Task: estimate the ML-DFT-r2SCAN result for Sc5Al2As (space group I4/mcm).
Answer: luminous transmittance T_lum for a 10 nm thin film 34.1 %

Q: What does ML-r2SCAN+rVV10 and r2SCAN give for BeCdS2 (space group P1)?
A: The largest shear component of the piezoelectric strain tensor is 6.3 pC/N.

Q: What does ML-DFT-HSE06 give for C14H32I4As2Se2 (space group C2/c)?
A: The estimated lowest direct energy gap with spin–orbit effects is 2.77 eV.

Q: What does ML-r2SCAN+rVV10 shifted to the HSE06 gap give for C10H16CdB2O4S4 (space group P-1)?
A: The direct absorption coefficient at 589 nm is 0.0 per μm.

Q: What does ML-r2SCAN+rVV10 give for Ca3P4 (space group Fdd2) (at 300 K)?
A: The κ_L at 100 nm grain size is 2.45 W m-1 K-1.

Task: estimate the ML-DFT-r2SCAN result for Ca2Ag2TeSeF2 (space group P4mm).
Answer: vibrational free energy at 1000 K -435 meV/atom

Q: What does ML-DFT-r2SCAN give for a neutral N vacancy defect (Vac(N)) in Sc2NbN3 (space group Pnma)?
A: The vacancy-induced change in total magnetic moment is 0.001 μB.

Task: estimate the ML-r2SCAN and PBEsol+U result for La2TiCu5C2O14 (space group C2).
Answer: summed IR intensity ΣI_IR 21607 km/mol

Q: What does ML-DFT-r2SCAN give for BaZn2In5 (space group Immm)?
A: The Debye sound velocity v_D is 1.97 km s⁻¹.

Q: What does ML-r2SCAN+U shifted to the HSE06 gap give for Mn3O2H4 (space group P-1)?
A: The estimated offset of the absorption onset above the band gap is 0.217 eV.

Q: What does ML-DFT-r2SCAN give for La2NHTe (space group P1)?
A: The energy of the next conduction band above the lowest one is 0.56 eV.

Task: estimate the ML-DFT-r2SCAN result for Y4GaTe3 (space group P2/c).
Answer: electronic density of states N(E_F) with SO coupling 0.299 per eV per atom